Predictions of a model fitted to DFT for possibly hypothetical materials (not simulated directly)

According to ML-r²SCAN, Lu3Ni7B2 in P63/mmc has a plasma frequency of 2.80 eV.
At the ML model of a dielectric-dependent hybrid + SOC level, the junction between β-Al0.75In0.5Ga0.75O3 and β-(Al0.125Ga0.875)2O3, pseudomorphic on β-Al1.5In0.5O3(010) (remark: this method failed a lab check) shows an electron barrier from the first layer into the second of 0.30 eV.
At the ML-r2SCAN with HSE06 band edges level, the Hf2Ga3–3C-SiC(110) interface (remark: this method failed a lab check) shows an electron barrier of 0.56 eV.
According to ML-r²SCAN, Va_{As} (q = 0) in finnemanite (Pb5As3O9Cl) (As-rich conditions) has a defect formation energy of 4.53 eV.
At the ML-HSE06 level, Mg4GaGe3 in Pmm2 shows an estimated band gap of 0.00 eV.
According to ML-r²SCAN, SrAl2O4 in Pnma has an electronic permittivity of 3.38.
At the ML-r²SCAN level, a (1 1 0) slab of Hg4P6ON12 in I-43m (from the bulk band edges) shows an ionization potential of 6.65 eV.
According to ML-r2SCAN+rVV10 with HSE06 band edges, monolayer PtS2 on IrO2(110) (remark: this method failed a lab check) has an electron barrier of 1.45 eV.
At the ML-r2SCAN with HSE06 band edges level, the ScAu–β-Ga2O3(100) interface (remark: this method failed a lab check) shows an electron barrier of 0.04 eV.
According to ML-r²SCAN, a (0 1 1) slab of MnTe2 in Pnnm has a work function of 5.01 eV.
According to ML-r2SCAN and r2SCAN+rVV10, δ-RbPbI3 has an electronic permittivity of 4.61.
According to ML-r²SCAN, the (10-10) surface of InTi6Ru7 in R-3 has a surface energy of 2.80 J/m².
According to ML-r²SCAN, Ga6Fe3Co2IrRh12 in Cm has a shear modulus of 88 GPa.
At the ML-r2SCAN+U level, KTl2CrF6 in P-1 shows a mean electron mass of 1.01 electron masses.
At the ML-HSE06 level, La2GeS5 in P21/c shows an electronic permittivity of 6.08.
At the ML-r2SCAN+rVV10 level, a stack of two MgS monolayers (remark: this method failed a lab check) shows a work of separation of 0.290 J/m².